Crystal & Space group & Theory & Result \\
\hline
Zn2AsP & Pca2_1 & ML-DFT-r2SCAN & optical dielectric constant calculated with r2SCAN 14.6 \\
FeYSe3(01-12) surface & R-3 & ML-DFT-r2SCAN & specific surface energy 0.37 J/m^2 \\
V2GeN & P6_3/mmc & ML-DFT-r2SCAN & ħω_p 3.64 eV \\
Cu3RhBi4 & Cm & ML-DFT-r2SCAN & heat of formation 0.05 eV per atom \\